Rough figures, taken from calculations and perturbed at random

1. HZO in Pc, fluorine-lanthanum pair (F_O–La_Hf), ordered alloy structure: approximate hybrid DFT (HSE06) pairing energy for (F_O–La_Hf)⁻¹ formed from F_O⁰ + La_Hf⁻¹ (positive means attraction) 0.39 eV
2. 4H-silicon carbide, complex formed by a substitutional vanadium impurity at the silicon site and the carbon self-interstitial: approximate hybrid DFT (HSE06) pairing energy for (vanadium_Si–C_i)⁻¹ formed from vanadium_Si⁻¹ + C_i⁰ (positive means attraction) 2.13 eV
3. silicon, germanium-tellurium pair (Ge_Si–Te_Si): approximate hybrid DFT (HSE06) pairing energy for (Ge_Si–Te_Si)⁰ formed from Ge_Si⁰ + Te_Si⁰ (positive means attraction) -0.15 eV
4. carbon in Fd-3m, arsenic-beryllium pair (As_C–Be_C): approximate hybrid DFT (HSE06) pairing energy for (As_C–Be_C)⁰ formed from As_C⁺¹ + Be_C⁻¹ (positive means attraction) 1.87 eV
5. wurtzite GaN in P63mc, In on Ga's site next to Zn on Ga's site: approximate hybrid DFT (HSE06) pairing energy for neutral defects (positive means attraction) -0.4 eV
6. fluorite calcium fluoride, calcium–fluorine divacancy (V_Ca–V_F): approximate hybrid DFT (HSE06) pairing energy for Fermi level at the conduction band minimum (positive means attraction) -0.51 eV
7. IGZO in P2/m, tin-hydrogen pair (Sn_In–H_i), ordered alloy structure: approximate hybrid DFT (HSE06) pairing energy for (Sn_In–H_i)⁺² formed from Sn_In⁺¹ + H_i⁺¹ (positive means attraction) -0.56 eV
8. hafnium oxide in Pca21, tantalum-yttrium pair (Ta_Hf–Y_Hf): approximate hybrid DFT (HSE06) (remark: some electrons of Ta_Hf–Y_Hf(-6) may be the host's own; Ta_Hf–Y_Hf(-6) may not be converged; some electrons of Ta_Hf(-5) may be the host's own; Ta_Hf(-5) may not be converged) pairing energy for (Ta_Hf–Y_Hf)⁻⁶ formed from Ta_Hf⁻⁵ + Y_Hf⁻¹ (positive means attraction) -0.41 eV
9. corundum (alumina), carbon-silicon pair (C_O–Si_Al): approximate hybrid DFT (HSE06) pairing energy for (C_O–Si_Al)⁺³ formed from C_O⁺² + Si_Al⁺¹ (positive means attraction) 0.03 eV
10. monoclinic zirconia, niobium-vacancy pair (Nb_Zr–V_O): approximate hybrid DFT (HSE06) pairing energy for Fermi level in the middle of the gap (positive means attraction) -0.09 eV
11. α-quartz silica, magnesium-nitrogen pair (Mg_Si–N_O): approximate hybrid DFT (HSE06) (remark: Mg_Si–N_O can rearrange into a lower defect) pairing energy for (Mg_Si–N_O)⁻² formed from Mg_Si⁻² + N_O⁰ (positive means attraction) -0.02 eV
12. bixbyite yttrium oxide, aluminum-calcium pair (Al_Y–Ca_Y): approximate hybrid DFT (HSE06) pairing energy for (Al_Y–Ca_Y)⁰ formed from Al_Y⁺¹ + Ca_Y⁻¹ (positive means attraction) 0.98 eV
13. bixbyite In2O3 in Ia-3, C on O's site next to Zn on In's site: approximate hybrid DFT (HSE06) (remark: C_O–Zn_In(+5) may not be converged; C_O(+6) may not be converged) pairing energy for (C_O–Zn_In)⁺⁵ formed from C_O⁺⁶ + Zn_In⁻¹ (positive means attraction) 3.53 eV
14. zinc-blende GeSi in F-43m, phosphorus-phosphorus pair (P_Si–P_Si), ordered alloy structure: approximate hybrid DFT (HSE06) (remark: P_Si–P_Si can rearrange into a lower defect; P_Si(+1) can rearrange into a lower defect) pairing energy for neutral defects (positive means attraction) 0.16 eV